Estimated by a model fitted to DFT

{"compound": "cubic SrTl(100)/tetragonal La2O2Te(102) stack", "method": "surrogate r2SCAN+rVV10", "remark": "this method failed a lab check: work of separation", "W_sep [J/m2]": 0.74}
{"compound": "R-3c Ni3C(10-14) on Fm-3m PbTe(100)", "method": "surrogate r2SCAN+rVV10", "remark": "this method failed a lab check: work of separation", "W_sep [J/m2]": 1.97}
{"compound": "cubic GaN(111)A/trigonal MgCl2(0001) stack", "method": "surrogate r2SCAN+rVV10", "W_sep [J/m2]": 0.27}
{"compound": "TiSi2-type RuAl2(001)/cubic Na2Se(111) stack", "method": "surrogate r2SCAN+rVV10", "W_sep [J/m2]": 0.54}
{"compound": "P63/mcm Ti5Si3(10-11) on P-3m1 Ge2Sb2Te5(0001)", "method": "surrogate r2SCAN+rVV10", "remark": "this method failed a lab check: work of separation", "W_sep [J/m2]": 2.16}
{"compound": "rutile RuO2(100)/orthorhombic YF3(111) stack", "method": "surrogate r2SCAN+rVV10", "remark": "this method failed a lab check: work of separation", "W_sep [J/m2]": 0.79}
{"compound": "α-W(110)/tetragonal Hf2Ge(101) stack", "method": "surrogate r2SCAN+rVV10", "W_sep [J/m2]": 4.14}
{"compound": "cubic CaO(100)/orthorhombic ZnSiN2(100) stack", "method": "surrogate r2SCAN+rVV10", "W_sep [J/m2]": 1.2}
{"compound": "hexagonal Mg(0001)/fcc Pt(111) stack", "method": "surrogate r2SCAN+rVV10", "W_sep [J/m2]": 3.78}
{"compound": "cubic Nb3Sn(110)/orthorhombic SrSn(010) stack", "method": "surrogate r2SCAN+rVV10", "W_sep [J/m2]": 1.57}
{"compound": "tetragonal Ta3B2(100)/trigonal Ta2C(10-10) stack", "method": "surrogate r2SCAN+rVV10", "W_sep [J/m2]": 5.72}
{"compound": "tetragonal ZrAl3(101)/cubic ZrRu(100) stack", "method": "surrogate r2SCAN+rVV10", "W_sep [J/m2]": 4.97}